Estimated by a model fitted to DFT

| Crystal | Method | Remark | W_sep [J m-2] |
|---|---|---|---|
| ZrO2(110) (polar orthorhombic hafnia structure) with a Sb(0001) overlayer | estimated r²SCAN+rVV10 | this method failed a lab check: a work of adhesion's change between two substrates | 0.51 |
| Sr-ended SrVO3(001) (cubic perovskite structure) with a Ce(001) overlayer | estimated r²SCAN+rVV10 | this method has passed no lab check, and failed one on pairs that react | 1.68 |
| tetragonal CoPt(100) grown on hexagonal NiSb(0001) | estimated r²SCAN+rVV10 | - | 3.75 |
| fcc Ag(110) grown on cubic Mo3Ga(111) | estimated r²SCAN+rVV10 | - | 2.89 |
| Fm-3m Al(111) on Cmcm Pd3S(001) | estimated r²SCAN+rVV10 | - | 3.06 |
| orthorhombic Ag2SO4(001) grown on orthorhombic InI(010) | estimated r²SCAN+rVV10 | - | 0.48 |
| VSi-ended V3Si(001) (A15 structure) with an Ag(001) overlayer | estimated r²SCAN+rVV10 | this method has passed no lab check, and failed one on pairs that react | 2.58 |
| Fd-3m Bi2Ru2O7(111) on P-3m1 SiTe2(0001) | estimated r²SCAN+rVV10 | - | 0.88 |
| Cmcm Nb2B3(010) on Pnnm Ti2Se(100) | estimated r²SCAN+rVV10 | - | 3.29 |
| D022 NbGa3(001) grown on tetragonal W2B(101) | estimated r²SCAN+rVV10 | - | 4.05 |
| cubic SrTl(110) grown on hexagonal HfB2(10-11) | estimated r²SCAN+rVV10 | - | 1.99 |
| hexagonal Sr3GaN3(0001) grown on cubic BeSe(111)A | estimated r²SCAN+rVV10 | - | 1.59 |
| orthorhombic LaRh(010) grown on hexagonal Ru7B3(10-10) | estimated r²SCAN+rVV10 | - | 2.88 |
| hexagonal Be(0001) grown on cubic TaIr3(100) | estimated r²SCAN+rVV10 | - | 5.23 |
| tetragonal BaTe3(100) grown on hexagonal BeO(10-10) | estimated r²SCAN+rVV10 | - | 0.36 |
| F-43m BP(110) on F-43m AlSb(110) | estimated r²SCAN+rVV10 | - | 1.49 |
| Pmc21 AlGaN2(010) [wurtzite (10-10)] on Fm-3m NdN(100) | estimated r²SCAN+rVV10 | - | 1.5 |
| Pm-3m TmAu(111) on Im-3m Nb(100) | estimated r²SCAN+rVV10 | - | 2.94 |
| L12 VRh3(100) grown on CsCl-type PrCd(100) | estimated r²SCAN+rVV10 | - | 4.1 |
| Fm-3m NiSi2(111) on P-3m1 La2O3(0001) | estimated r²SCAN+rVV10 | this method failed a lab check: work of separation | 1.74 |
| tetragonal InPS4(100) grown on orthorhombic AlTaO4(001) | estimated r²SCAN+rVV10 | - | 0.27 |
| hexagonal Pt2B(0001) grown on hexagonal LaGa2(0001) | estimated r²SCAN+rVV10 | - | 3.45 |
| cubic ZrIr3(111) grown on cubic VN(100) | estimated r²SCAN+rVV10 | - | 2.88 |
| rock-salt TbAs(100) grown on hexagonal Hf(10-11) | estimated r²SCAN+rVV10 | - | 2.5 |
| cubic Rb2Se(110) grown on cubic BaZrO3(110) | estimated r²SCAN+rVV10 | - | 0.81 |
| CaWO4(001) (scheelite structure) with an Au(111) overlayer | estimated r²SCAN+rVV10 | this method failed a lab check: a work of adhesion's change between two substrates | 0.43 |
| Fm-3m Xe(110) on F-43m BP(110) | estimated r²SCAN+rVV10 | - | 0.19 |
| W-ended WC(0001) (tungsten carbide structure) with a CuPd(110) overlayer | estimated r²SCAN+rVV10 | this method has passed no lab check, and failed one on pairs that react | 4.57 |
| fcc Rh(110) grown on γ′-Cu3Al(021) | estimated r²SCAN+rVV10 | - | 4.03 |
| P63/mmc Os(10-11) on I41/amd ScPO4(110) | estimated r²SCAN+rVV10 | this method failed a lab check: work of separation | 1.06 |
| orthorhombic Y4C5(010) grown on fcc Al(111) | estimated r²SCAN+rVV10 | - | 2.24 |
| hexagonal LiPd(0001) grown on hexagonal Ti2AlC(0001) | estimated r²SCAN+rVV10 | - | 4.38 |